crystal  symmetry  case  theory  remark  E_vac − E_VBM [eV]
MoTcBr7  P-1  (10-1) surface, from the bulk band edges  ML-r²SCAN+rVV10  -  6.42
Ca₂F₁₂TiZr  C2/m  (20-3) surface, from the bulk band edges  ML-r²SCAN+rVV10  -  9.85
PbCu(SH)₄·H₂S  P2/c  (100) surface, from the bulk band edges  ML-HSE06 hybrid DFT  -  5.69
CO₂  I4/m  (310) surface, from the bulk band edges  ML-HSE06 hybrid DFT  -  10.19
ordered Ba₀.₅Sr₀.₅O₂  P-1  (1-10) surface, from the bulk band edges  ML-r2SCAN meta-GGA  -  3.82
AlK₆Na₃P₄  P6₃/mmc  (0001) surface, from the bulk band edges  ML-HSE06 hybrid DFT  -  2.39
Ho2Ge2O7  P41212  (101) surface, from the bulk band edges  ML-r2SCAN meta-GGA  4f levels left out  7.60
CuFeO₁₂V₄  C2  (001) surface, from the bulk band edges  ML-HSE06 hybrid DFT  -  7.15
NdCrS3  Pnma  (011) surface, from the bulk band edges  ML-r2SCAN meta-GGA  4f levels left out  5.19
Mo₃Nb₂O₁₇SiSr  C2/c  (110) surface, from the bulk band edges  ML-r2SCAN meta-GGA  -  8.92
MgO₆V₂  C2/m  (113) surface, from the bulk band edges  ML-r2SCAN meta-GGA  -  8.47
AlO₆ScTe  P-31c  (0001) surface, from the bulk band edges  ML-HSE06 hybrid DFT  -  9.83
rhombohedral CsGeI₃  -  (11-23) surface, from the bulk band edges  ML-HSE06 hybrid DFT  -  4.90
As₄CdLi₂O₁₂  R-3  (01-12) surface, from the bulk band edges  ML-r2SCAN meta-GGA  -  8.56
As₂O₉S₃  P6₃/m  (10-10) surface, from the bulk band edges  ML-r²SCAN+U  -  7.82
BaBeSe₁₀Zn₈  Cm  (111) surface, from the bulk band edges  ML-r2SCAN meta-GGA  -  5.52
BiCa₃P  Pnma  (010) surface, from the bulk band edges  ML-r²SCAN+rVV10  -  3.15
Cr₂F₆Sn  C2/c  (11-1) surface, from the bulk band edges  ML-HSE06 hybrid DFT  -  5.65
La14Hf7MnCo7SeO45  P-1  (001) surface, from the bulk band edges  ML-r²SCAN+U  -  4.27
In₂S₄Zn  I-4  (100) surface, from the bulk band edges  ML-HSE06 hybrid DFT  -  7.64
CuPa2O6  P21/c  (010) surface, from the bulk band edges  ML-r2SCAN meta-GGA  -  6.25
Au₂F₈Mg  P2₁/c  (100) surface, from the bulk band edges  ML-r2SCAN meta-GGA  -  9.54
BaO₄W  C2/m  (110) surface, from the bulk band edges  ML-HSE06 hybrid DFT  -  7.11
Cl₃La  P6₃/m  (10-10) surface, from the bulk band edges  ML-HSE06 hybrid DFT  -  8.77
CdPtO3  Pnma  (011) surface, from the bulk band edges  ML-HSE06 hybrid DFT  -  6.46
Bi₂BrPrS₄  P4/mmm  (114) surface, from the bulk band edges  ML-HSE06 hybrid DFT  4f levels left out  6.07
O₈Se₃Sr₂  P-1  (010) surface, from the bulk band edges  ML-r2SCAN meta-GGA  -  6.39
AgF₆Mo  P-1  (1-11) surface, from the bulk band edges  ML-r²SCAN+U  -  7.03
Ca₄PbS₅  C2/m  (001) surface, from the bulk band edges  ML-r²SCAN+rVV10  -  4.86
Cd₂S₄Se₄Si₃  P-4  (201) surface, from the bulk band edges  ML-r2SCAN meta-GGA  -  6.62
AsSe₂  C2  (20-1) surface, from the bulk band edges  ML-r²SCAN+rVV10  -  5.36
Ag₃O₄V  C2/c  (11-1) surface, from the bulk band edges  ML-r2SCAN meta-GGA  -  5.56